Values estimated by a neural network for real and hypothetical materials (not first-principles results)

amorphous Ta–Ti–W–O (15.3 at.% Ta, 12.6 at.% Ti, 2.1 at.% W and 69.9 at.% O) by ML-r2SCAN+rVV10 (remark: a learned potential made the glass) → formation energy relative to the pure elements -3.06 eV per atom
RbMgPO4·6H2O (Pmn21) by ML-r2SCAN+rVV10 → enthalpy of formation -1.54 eV per atom
Al₄PbO₇ (Pmn2₁), Br atom occupying an O lattice site by ML-r2SCAN with HSE06 band edges (remark: further charges may be stable) → (0/+) CTL above the VBM 4.22 eV
P4/nmm LaOF(001) on Fm-3m Ba2MgWO6(100) by ML-r2SCAN+rVV10 with HSE06 band edges → valence-band offset (film minus the substrate) 0.74 eV
Sr₂La₂Tl₂Si₃O₁₄ (P2₁/c) by ML-r2SCAN meta-GGA → compression modulus 102 GPa
(100)-oriented MoIr₅Ga₄ surface (P4/mmm) by ML-r2SCAN meta-GGA → surface energy γ 2.09 J m⁻²
AlV3O9 (C2/c), interstitial H by ML-DD-RSH-CAM (remark: further charges may be stable) → (0/+) CTL above the VBM 2.66 eV
amorphous BiSbTeSe (atomic ratio Bi:Sb:Te:Se = 12:20:23:45) by ML-r2SCAN with HSE06's shift (remark: a learned potential made the glass; this method failed a lab check) → estimated Tauc gap energy E_T 0.99 eV
monolayer WS2 on Bi(01-12) by ML-r2SCAN+rVV10 with HSE06 band edges (remark: this method failed a lab check) → Schottky barrier Φ_n 0.52 eV
amorphous GeSiTeSe (atomic ratio Ge:Si:Te:Se = 21:17:18:44) by an ML model of a learned potential → volumetric mass density 4.03 g cm⁻³
C₄₉-TiSi₂/N-terminated diamond(110) Schottky contact by ML-r2SCAN with HSE06 band edges (remark: this method failed a lab check) → Schottky barrier Φ_n 2.72 eV
CsDyS2 (R-3m), (01-12) surface by ML-r2SCAN meta-GGA (remark: 4f levels left out) → ionization energy 4.57 eV
Ag₆PdTaS₈ (F4̄3m), neutral Pd vacancy defect, Pd-rich by ML-r2SCAN meta-GGA → formation energy 2.35 eV
rhodium(001)–hafnium carbide (001) interface by ML-r2SCAN+rVV10 (remark: this method failed a lab check) → interfacial work of separation 3.80 J m⁻²
cubic yttrium nitride (100)/rhombohedral aluminum fluoride (0001) heterostructure by ML-r2SCAN+rVV10 with HSE06 band edges → valence-band offset (film minus the substrate) 7.04 eV
Li₂Be₁₃Te₁₄PSe (P222₁) by ML-r2SCAN+rVV10 → estimated bandgap 0.04 eV